Q: What does ML-hybrid DFT (HSE06) give for KGdO2 (R-3m)?
A: The electronic permittivity is 3.3.

Task: estimate the ML-r2SCANh result for monoclinic C4H7N5O2 (P21/c).
Answer: electronic permittivity 2.7

Q: What does ML-r2SCAN+rVV10 give for a-HfO2–SiO2–La2O3 (73.3 mol% HfO2, 22 mol% SiO2, 4.7 mol% La2O3) (remark: a learned potential made the glass)?
A: The Young's modulus is 120 GPa.

Task: estimate the ML-r2SCAN+rVV10 result for hexagonal As2S3 (P63cm).
Answer: bulk modulus 17 GPa

Q: What does ML-DFT (r2SCAN) give for Na2BSO4F3 (P-1)?
A: The hole mass is 22 m_e.

Q: What does ML-DFT (r2SCAN) give for CaWS4 (P2/c)?
A: The static dielectric constant is 13.

Task: estimate the ML-DFT (r2SCAN) result for BaCuSeF (P4/nmm).
Answer: static dielectric constant 13

Task: estimate the ML-DFT (r2SCAN) result for monoclinic PtAlBa2ClO5 (P21/c).
Answer: electron effective mass 3 electron masses